Predictions of a model fitted to DFT for known or invented materials:

[ML-HSE06+SOC] Al0.75Ga0.25As0.5625Sb0.4375/MgS0.625Se0.0625Te0.3125 on InP(001) (remark: this method failed a lab check): ΔEc (second layer relative to the first layer) = 0.0 eV
[ML-HSE06+SOC] AlAsSb (31.25% Sb)/AlGaP (50% Al) heterojunction, pseudomorphic on AlAs(001) (remark: this method failed a lab check): ΔEc (second layer relative to the first layer) = -0.2 eV